Output of a DFT surrogate for real and hypothetical materials (not calculations):

ML-r²SCAN run on Pr5Hg3 in Pbam, (041) surface finished: surface energy = 0.84 J/m2
ML-r2SCAN+U run on LiCa2NiMoF12 in P-31c (remark: without LO-TO splitting) finished: highest zone-center phonon = 622 cm-1
ML-r²SCAN run on BaGe3 in P63/mmc finished: shear modulus = 19.6 GPa
ML-r²SCAN run on SiGe(100) contacted by AuGa2 finished: interface energy = 0.75 J/m²
ML-r2SCAN+rVV10 run on film of bismuth(0001) on YPt2(110) (remark: this method failed a lab check) finished: work of separation = 1.75 J/m²
an ML model of a dielectric-dependent hybrid + spin-orbit coupling run on K0.5Ag0.5TaO3/PbHfO3 on LaGaO3(001) (remark: this method failed a lab check) finished: electron barrier from the first layer into the second = 0.29 eV
ML-r2SCAN+rVV10 run on film of neodymium oxyselenide (01-11) on antimony trisulfide (101), coincidence cell 2 (remark: this method failed a lab check) finished: work of separation = 0.41 J/m²
ML-r²SCAN run on RbLi2AsS4 in I-42m finished: electronic permittivity by r2SCAN = 3.91
ML-r2SCAN+U run on GdMnRuO6 in P312 finished: bulk modulus = 157 GPa
ML-r²SCAN run on PrAu3Ag7 in C2/m finished: resistivity at 300 K = 16.0 μΩ cm
ML-r2SCAN+rVV10 run on Sr2AuAs in Amm2 finished: formation energy = -1.08 eV/atom
ML-r2SCAN+rVV10 run on VO2Br in Pnma, (100) surface finished: ionization potential = 7.70 eV
ML-r2SCAN+U+rVV10 run on CdCrF5 in C2/c finished: electron effective mass = 1.44 m_e
ML-HSE run on InAlSnO5 in P2/m, F-for-O substitution (FO) (remark: further charges may be stable) finished: transition level above valence band (+1/0) = 3.68 eV
ML-r2SCAN+rVV10 run on RuOF3 in P212121, Ru and F on each other's sites, charge: 0 finished: energy to exchange two nearby atoms = 5.59 eV
ML-r²SCAN run on PrNdF6 (21-1) surface in C2, from the bulk band edges (remark: 4f levels left out) finished: ionization potential = 9.29 eV
ML-r²SCAN run on Mn4Ga4FeGeRh4 in Cmce finished: shear modulus = 63 GPa
ML-r2SCAN+rVV10 run on film of ruthenium(10-11) on lanthanum indate (110) (remark: this method failed a lab check) finished: work of separation = 1.91 J/m²
ML-r²SCAN run on Hf5Zr5C4N2 in R-3m finished: mean linear thermal expansion at 300 K = 5.7 ppm/K
ML-r2SCAN+rVV10 run on bilayer InTe3 (remark: this method failed a lab check) finished: work of separation = 0.363 J/m²
ML-r²SCAN run on SrOs2O6 in P-31m finished: bulk modulus = 108 GPa
ML-r2SCAN with HSE06 band edges run on MgAl3SiP5 in P1, Si-on-Mg antisite (SiMg) (remark: further charges may be stable) finished: transition level above valence band (+1/0) = 1.88 eV
ML-r²SCAN run on Ru on InGaP2(001) finished: interface energy = 0.60 J/m²
ML-r2SCAN+rVV10 run on film of LuMg(100) on Mn5Ge3(10-10) (remark: this method failed a lab check) finished: work of separation = 3.06 J/m²